According to ML-r²SCAN, Ca₂PdSe [R3̄m, no. 166] (evaluated at temperature T = 300 K) has a κ_lat without phonon-isotope scattering of 2.56 W/(m·K).
At the ML-r²SCAN level, CsRbPtSe₁₂ [P2₁3, no. 198] (evaluated at temperature T = 300 K) shows a κ_lat without phonon-isotope scattering of 0.272 W/(m·K).
At the ML-r2SCAN+rVV10 level, RbLiSe [P4/nmm] shows an isotopically pure average lattice thermal conductivity at room temperature (r2SCAN, BTE) of 2.57 W/(m·K).
According to ML-r²SCAN, Sr₂Co₅TeSe₈ [I4̄m2, no. 119] has an isotopically pure average lattice thermal conductivity at room temperature (r2SCAN, BTE) of 1.04 W/(m·K).
According to ML-r²SCAN, TbTaO4 [P2/c] (at 300 K) has a κ_lat without phonon-isotope scattering of 7.3 W/(m·K).
At the ML-r2SCAN+rVV10 level, KYTe₂ [R3̄m, no. 166] (evaluated at temperature T = 300 K) shows a κ_lat without phonon-isotope scattering of 3.5 W/(m·K).
At the ML-r²SCAN level, Mg₃MoN₄ [C2/m, no. 12] (evaluated at temperature T = 300 K) shows a κ_lat without phonon-isotope scattering of 18.5 W/(m·K).
According to ML-r2SCAN+rVV10, SrCu4Hg3Te3S12 [Cm] has an isotopically pure average lattice thermal conductivity at room temperature (r2SCAN, BTE) of 0.52 W/(m·K).
At the ML-r²SCAN level, Cu₃TaSe₃S [R3m, no. 160] shows an isotopically pure average lattice thermal conductivity at room temperature (r2SCAN, BTE) of 5.0 W/(m·K).
According to ML-r2SCAN+rVV10, Ba₃SnO₅ [Cm, no. 8] has an isotopically pure average lattice thermal conductivity at room temperature (r2SCAN, BTE) of 1.36 W/(m·K).
At the ML-r²SCAN level, Mg2Os(FN)6 [P-42m] (at 300 K) shows a κ_lat without phonon-isotope scattering of 3.05 W/(m·K).
According to ML-r2SCAN+U, Pb₂FeNbO₆ [I4mm, no. 107] (evaluated at temperature T = 300 K) has a κ_lat without phonon-isotope scattering of 1.74 W/(m·K).
According to ML-r2SCAN+rVV10, mercuric sulfide [P3₂21, no. 154] has an isotopically pure average lattice thermal conductivity at room temperature (r2SCAN, BTE) of 1.15 W/(m·K).
According to ML-r²SCAN, BaCaSe₂ [R3̄m, no. 166] has an isotopically pure average lattice thermal conductivity at room temperature (r2SCAN, BTE) of 4.9 W/(m·K).
At the ML-r2SCAN+rVV10 level, TiSnCl₆ [R3, no. 146] (evaluated at temperature T = 300 K) shows a κ_lat without phonon-isotope scattering of 0.81 W/(m·K).
At the ML-r²SCAN level, Rb3Zn7TlSn6Sb10 [R3c] (temperature: 300) shows an isotopically pure average lattice thermal conductivity at room temperature (r2SCAN, BTE) of 0.41 W/(m·K).
According to ML-r²SCAN, Gd₂OSF₂ [P6₃/m, no. 176] (evaluated at temperature T = 300 K) has a κ_lat without phonon-isotope scattering of 3.7 W/(m·K).
According to ML-r²SCAN, Sn2Ta2O7 [Fd-3m] has an isotopically pure average lattice thermal conductivity at room temperature (r2SCAN, BTE) of 1.50 W/(m·K).
According to ML-r²SCAN, HgAl₂Te₄ [Pmn2₁, no. 31] (evaluated at temperature T = 300 K) has a κ_lat without phonon-isotope scattering of 1.42 W/(m·K).
According to ML-r2SCAN+rVV10, GaGeCN [R3m, no. 160] has an isotopically pure average lattice thermal conductivity at room temperature (r2SCAN, BTE) of 206 W/(m·K).
At the ML-r2SCAN+U+rVV10 level, Mg₂MnBr₆ [P3̄1m, no. 162] (evaluated at temperature T = 300 K) shows a κ_lat without phonon-isotope scattering of 2.48 W/(m·K).
At the ML-r²SCAN level, CuZn₂GaSe₄ [I4̄2m, no. 121] shows an isotopically pure average lattice thermal conductivity at room temperature (r2SCAN, BTE) of 9.8 W/(m·K).
At the ML-r2SCAN+rVV10 level, Rh₂Te₂ICl [Cm, no. 8] (evaluated at temperature T = 300 K) shows a κ_lat without phonon-isotope scattering of 7.7 W/(m·K).
At the ML-r2SCAN+rVV10 level, Na₂HgSe₂ [C2/m, no. 12] shows an isotopically pure average lattice thermal conductivity at room temperature (r2SCAN, BTE) of 1.12 W/(m·K).
According to ML-r2SCAN+rVV10, HgZnSSe [R3m] (at 300 K) has a κ_lat without phonon-isotope scattering of 1.52 W/(m·K).
According to ML-r²SCAN, NaNbO₂ [P6̄m2, no. 187] (temperature: 300) has an isotopically pure average lattice thermal conductivity at room temperature (r2SCAN, BTE) of 37 W/(m·K).
According to ML-r²SCAN, Mg₂CdSiHgAs₄ [P1, no. 1] (evaluated at temperature T = 300 K) has a κ_lat without phonon-isotope scattering of 2.08 W/(m·K).
According to ML-r2SCAN+U, Sr₂YUO₆ [Pm, no. 6] (evaluated at temperature T = 300 K) has a κ_lat without phonon-isotope scattering of 2.74 W/(m·K).
According to ML-r²SCAN, CaGa2P2 [R-3m] (at 300 K) has a κ_lat without phonon-isotope scattering of 11.6 W/(m·K).
At the ML-r²SCAN level, Al₄BiO₈ [C2/m, no. 12] (evaluated at temperature T = 300 K) shows a κ_lat without phonon-isotope scattering of 9.5 W/(m·K).
At the ML-r²SCAN level, Ag2CdSnTe4 [I-4] (temperature: 300) shows an isotopically pure average lattice thermal conductivity at room temperature (r2SCAN, BTE) of 1.20 W/(m·K).
According to ML-r²SCAN, antiperovskite Mg₃SbN (evaluated at temperature T = 300 K) has a κ_lat without phonon-isotope scattering of 8.9 W/(m·K).